Q: What does ML-r²SCAN+U+rVV10 give for As$_{4}$F$_{18}$Ti (space group Pmna, orthorhombic)?
A: The zero-point energy is 57.8 meV per atom.

Task: estimate the ML-r²SCAN+rVV10 result for Na$_{2}$S$_{2}$ (space group P-62m, hexagonal).
Answer: zero-point energy 33.5 meV per atom